the Cd(0001)/ML MoSe<sub>2</sub> contact was studied in ML-r2SCAN+rVV10, where its unrelaxed separation energy per unit area equals 0.5 J/m².

the graphite/ML BiOCl contact was studied in ML-r2SCAN+rVV10, where its unrelaxed separation energy per unit area equals 0.2 J/m².

the Pt(110)/ML BiOBr contact was studied in ML-r2SCAN+rVV10, where its unrelaxed separation energy per unit area equals 0.7 J/m².

Within ML-r2SCAN+rVV10, the Re(10-10)/ML PtTe<sub>2</sub> contact is found to have an unrelaxed separation energy per unit area of 2.5 J/m².

Within ML-r2SCAN+rVV10, the Pd(110)/ML GaS contact is found to have an unrelaxed separation energy per unit area of 1.3 J/m².

Within ML-r2SCAN+rVV10, the RhTe<sub>2</sub>/ML HfS<sub>2</sub> contact is found to have an unrelaxed separation energy per unit area of 0.3 J/m².

Within ML-r2SCAN+rVV10, monolayer HfSe2 on PtTe2 is found to have an unrelaxed separation energy per unit area of 0.3 J/m².

monolayer WSi2N4 on TaSe2 was studied in ML-r2SCAN+rVV10, where its unrelaxed separation energy per unit area equals 0.3 J/m².

Within ML-r2SCAN+rVV10, the Pt(111)/ML SnSe contact is found to have an unrelaxed separation energy per unit area of 1.9 J/m².

the HfSiS/ML MoS<sub>2</sub> contact was studied in ML-r2SCAN+rVV10, where its unrelaxed separation energy per unit area equals 0.3 J/m².

the W(111)/ML InSe contact was studied in ML-r2SCAN+rVV10, where its unrelaxed separation energy per unit area equals 4.4 J/m².

Within ML-r2SCAN+rVV10, the PtTe/ML Sb<sub>2</sub>Te<sub>3</sub> contact is found to have an unrelaxed separation energy per unit area of 0.3 J/m².

Within ML-r2SCAN+rVV10, the TaN(110)/ML GeS contact is found to have an unrelaxed separation energy per unit area of 4.0 J/m².

Within ML-r2SCAN+rVV10, the Ag(110)/ML MoSi<sub>2</sub>N<sub>4</sub> contact is found to have an unrelaxed separation energy per unit area of 0.4 J/m².

the VTe<sub>2</sub>/ML BiOBr contact was studied in ML-r2SCAN+rVV10, where its unrelaxed separation energy per unit area equals 0.2 J/m².

monolayer GeSe on Co(10-10) was studied in ML-r2SCAN+rVV10, where its unrelaxed separation energy per unit area equals 3.1 J/m².